Machine-learning estimates, not calculations

With ML-predicted r²SCAN+rVV10, we obtain for Ir(001) on ε-TaN-structured TaN(11−20) (remark: this method has passed no lab check, and failed one on pairs that react) an ideal work of separation of 2.95 J/m². Calculations on cubic CuI(110) covered by orthorhombic Ag2SO4(011) with ML-predicted r²SCAN+rVV10 yield an ideal work of separation of 0.65 J/m². With ML-predicted r²SCAN+rVV10, we obtain for trigonal Nd2O2Se(0001) covered by orthorhombic Ca2Sn(100) an ideal work of separation of 0.86 J/m². Calculations on rhombohedral Sb2Te2Se(0001) covered by TiSi2(010) (Fddd) with ML-predicted r²SCAN+rVV10 (remark: this method failed a lab check: work of separation) yield an ideal work of separation of 0.69 J/m². With ML-predicted r²SCAN+rVV10, we obtain for Fd-3m HfW2(110) on Cc Cu2SiS3(010) (remark: this method failed a lab check: work of separation) an ideal work of separation of 3.48 J/m². With ML-predicted r²SCAN+rVV10, we obtain for tetragonal ZnGeP2(110) covered by rhombohedral RbSmS2(10-11) an ideal work of separation of 0.44 J/m². Calculations on tetragonal CoPt(001) covered by hexagonal V2AlC(0001) with ML-predicted r²SCAN+rVV10 yield an ideal work of separation of 5.5 J/m². Calculations on orthorhombic Sr3Sn2O7(100) covered by cubic ScPt3(110) with ML-predicted r²SCAN+rVV10 (remark: this method failed a lab check: work of separation) yield an ideal work of separation of 1.25 J/m². Calculations on β-Co(100) covered by hexagonal Pt2Ge(10-10) with ML-predicted r²SCAN+rVV10 yield an ideal work of separation of 4.1 J/m². Calculations on TaN(10-11) (P-62m) covered by tetragonal TaMoN(001) with ML-predicted r²SCAN+rVV10 yield an ideal work of separation of 2.44 J/m². Calculations on zinc-blende AgI(111)B covered by hexagonal WS2(0001) with ML-predicted r²SCAN+rVV10 yield an ideal work of separation of 0.21 J/m². With ML-predicted r²SCAN+rVV10, we obtain for Pnma BaBr2(100) on Fm-3m CaTe(100) an ideal work of separation of 0.42 J/m². With ML-predicted r²SCAN+rVV10, we obtain for rhombohedral perovskite PrAlO3(01-12) covered by cubic Ca(100) (remark: this method failed a lab check: work of separation) an ideal work of separation of 1.39 J/m². With ML-predicted r²SCAN+rVV10, we obtain for hexagonal NiAs(10-11) covered by cubic ScPt(110) an ideal work of separation of 2.56 J/m². With ML-predicted r²SCAN+rVV10, we obtain for SiC(100) (F-43m) covered by tetragonal BaZrN2(001) an ideal work of separation of 3.8 J/m². With ML-predicted r²SCAN+rVV10, we obtain for orthorhombic BaAu2P4(001) covered by monoclinic La2Si2O7(011) an ideal work of separation of 0.51 J/m². With ML-predicted r²SCAN+rVV10, we obtain for cubic RbBr(110) covered by cubic Si(110) an ideal work of separation of 0.35 J/m². With ML-predicted r²SCAN+rVV10, we obtain for I4/mmm SrGa4(112) on Pm-3m PrMg(100) an ideal work of separation of 1.95 J/m². Calculations on Sb(0001) on V-ended V2AlC(0001) with ML-predicted r²SCAN+rVV10 (remark: this method has passed no lab check, and failed one on pairs that react) yield an ideal work of separation of 2.22 J/m². Calculations on face-centered cubic Al(100) covered by orthorhombic Y3Ge5(001) with ML-predicted r²SCAN+rVV10 yield an ideal work of separation of 2.05 J/m². Calculations on RuAl(110) on Sb2O3(100) (valentinite structure) with ML-predicted r²SCAN+rVV10 (remark: this method failed a lab check: a work of adhesion's change between two substrates) yield an ideal work of separation of 0.81 J/m². With ML-predicted r²SCAN+rVV10, we obtain for P63/mmc CrSb(10-10) on P-3m1 CaMg2As2(10-11) (remark: this method failed a lab check: work of separation) an ideal work of separation of 0.52 J/m². Calculations on cubic BaSnO3(110) covered by hexagonal VB2(10-11) with ML-predicted r²SCAN+rVV10 (remark: this method failed a lab check: work of separation) yield an ideal work of separation of 2.32 J/m². With ML-predicted r²SCAN+rVV10, we obtain for cubic TbNiSb(100) covered by pyrite-type PdSb2(100) (remark: this method failed a lab check: work of separation) an ideal work of separation of 1.81 J/m².